compound, symmetry, functional, atomization energy per atom [eV atom⁻¹]
Sn2AuPdBa, #129, ML-r2SCAN, 3.94